Machine-learning estimates for real and hypothetical materials

Q: What does an ML model of a dielectric-dependent hybrid + spin-orbit coupling give for the junction between PbTiO3 and PbSnO3, coherently strained to (001)-oriented AgNbO3 (remark: this method failed a lab check)?
A: The CBO (PbSnO3 − PbTiO3) is 0.24 eV.

Q: What does ML-DFT-r2SCAN give for SrCa9Si7Sb2As12 [P-1, triclinic]?
A: The effective mass of holes is 1.16 m0.

Q: What does ML-r2SCAN+rVV10 give for ordered Mg0.5Zn2.5Ni2Ge [Imma, orthorhombic]?
A: The bulk modulus is 132 GPa.

Task: estimate the ML-r2SCAN+rVV10 result for amorphous W79Zr21 oxide (remark: a learned potential made the glass).
Answer: mass density 5.36 g/cm³

Q: What does ML-DFT-r2SCAN give for a-SiO2/(Rb,Sc)O_x/a-HfO2 (Rb:Sc = 50:50 in the interlayer) (remark: a learned potential made the glass; this method failed a lab check; the HfO2 is largely crystalline)?
A: The ΔV_th is -1.138 V.

Q: What does ML-r2SCAN+U give for FeCr3O6 [R3] (at 300 K)?
A: The κ_L (isotopically pure) is 22.8 W/(m·K).

Q: What does ML-DFT-r2SCAN give for the (100) Mg2Pd surface [Fddd, orthorhombic]?
A: The work function Φ is 3.77 eV.

Task: estimate the ML-DFT-HSE06 result for a Mg-on-S antisite defect in MgS [R3m, rhombohedral] (remark: further charges may be stable).
Answer: donor level (1+/0) above E_v 3.37 eV

Task: estimate the ML-DFT-r2SCAN result for Sr2OF2 [P4_2/mcm, tetragonal].
Answer: effective mass of holes 3.5 m0

Q: What does ML-r2SCAN+rVV10 with HSE06 band edges give for single-layer ZrSe2 in contact with Ag(100) (remark: this method failed a lab check)?
A: The barrier height Φ_Bn is 0.23 eV.

Q: What does ML-DFT-r2SCAN give for Sr3ScNb2O9 [P-3m1, trigonal]?
A: The shear modulus of elasticity is 95 GPa.

Task: estimate the ML-r2SCAN+rVV10 result for ScGa3(BO3)4 [R32, rhombohedral].
Answer: predicted bandgap 5.17 eV

Q: What does ML-r2SCAN with HSE06 band edges give for the Pd3Sn–AlP(110) interface (remark: this method failed a lab check)?
A: The barrier height Φ_Bn is 0.82 eV.

Task: estimate the ML-r2SCAN with HSE06 band edges result for F on the O site in Sr2Zr7O16 [R-3, rhombohedral] (growth conditions giving the lowest defect formation energy) (remark: further charges may be stable).
Answer: E_form (E_F at midgap) -1.34 eV

Q: What does ML-r2SCAN+rVV10 give for RbPbBr2Cl [I4/mcm, tetragonal]?
A: The effective mass of holes is 0.269 m0.

Q: What does ML-DFT-r2SCAN give for RbAlSiSe4 [I-4]?
A: The high-frequency dielectric constant ε_∞ (r2SCAN) is 4.34.

Task: estimate the ML-r2SCAN+rVV10 with HSE06 band edges result for Ir on the Te site in ZnIn2TeS3 [P2/m, monoclinic] (growth conditions giving the lowest defect formation energy) (remark: further charges may be stable).
Answer: E_form (E_F at midgap) 2.57 eV

Q: What does ML-DFT-HSE06 give for Nb2CRbS [P3m1]?
A: The predicted bandgap is 0.00 eV.

Q: What does ML-DFT-r2SCAN give for the (010) surface of SrBe5P4 [P2/m]?
A: The ionization potential is 4.10 eV.

Task: estimate the ML-r2SCAN with HSE06's shift result for amorphous Hf11Sn8Se81 (remark: a learned potential made the glass; this method failed a lab check).
Answer: predicted optical gap E_opt from Tauc extrapolation 1.38 eV

Task: estimate the ML-DFT-r2SCAN result for Ti5Mg2Zn [I4/mmm, tetragonal].
Answer: formation energy -0.01 eV atom⁻¹

Q: What does ML-DFT-r2SCAN give for a-ZrO2 with a crystalline Ir3Ta metal gate (remark: a learned potential made the glass)?
A: The work of adhesion W_ad for rigid separation is 3.43 J/m^2.

Q: What does ML-r2SCAN+rVV10 give for LiTaWN4 [Pnma, orthorhombic]?
A: The predicted bandgap is 1.52 eV.

Q: What does ML-r2SCAN+rVV10 give for Sr3As2 [R-3c, rhombohedral]?
A: The total (electronic + ionic) dielectric constant is 13.0.